Within ML-r2SCAN+U, ScNi<sub>2</sub>NbO<sub>6</sub> in R3, rhombohedral (at 300 K) is found to have a lattice contribution to the thermal diffusivity of 2.99 mm²/s.

Within ML-DFT-r2SCAN, Zr6MnIn2 in P-62m is found to have a small-sphere absorption in water over the 400–700 nm range of 15.5 μm²/μm³.

La<sub>3</sub>Ca<sub>3</sub>Al in Fd-3m, cubic was studied in ML-DFT-r2SCAN, where its Im ε<sub>inter</sub> at ħω = 0.5 eV equals 81.

Within ML-DFT-r2SCAN, YAg<sub>2</sub>BiS<sub>4</sub> in P2/m, monoclinic is found to have a vibrational free energy F<sub>vib</sub> at T = 1000 K of -475 meV atom⁻¹.

YIrPd in Imma, orthorhombic was studied in ML-DFT-r2SCAN, where its Im ε<sub>inter</sub> at ħω = 5 eV equals 7.03.

Ag<sub>6</sub>GaBe in R-3, rhombohedral was studied in ML-DFT-r2SCAN, where its R(550 nm) equals 75.4 %.

CoNi<sub>6</sub>Sn<sub>2</sub>GeRh<sub>2</sub> in P4/mmm, tetragonal was studied in ML-DFT-r2SCAN, where its transverse sound velocity equals 2.76 km s⁻¹.

Within ML-DFT-r2SCAN, LiBiSe<sub>2</sub> in I4<sub>1</sub>/amd, tetragonal is found to have a cohesive energy of 3.02 eV atom⁻¹.

Within ML-DFT-r2SCAN, Sr<sub>2</sub>Ag<sub>4</sub>AuP<sub>3</sub> in P-4m2, tetragonal is found to have an Im ε<sub>inter</sub> at ħω = 2 eV of 9.9.

Within ML-DFT-r2SCAN, YNi<sub>4</sub>Al in F-43m, cubic is found to have a small-sphere absorption in water over the 700–1350 nm range of 4.31 μm²/μm³.

Within ML-r2SCAN+U shifted to the HSE06 gap, Mn<sub>5</sub>OF<sub>11</sub> in Pmc2<sub>1</sub>, orthorhombic is found to have a direct-transition absorption onset at α = 1 × 10⁴ cm⁻¹ of 1.86 eV.

YCaAu<sub>2</sub>Ga<sub>2</sub> in P-3m1, trigonal was studied in ML-DFT-r2SCAN, where its formation enthalpy with spin-orbit coupling equals -0.84 eV atom⁻¹.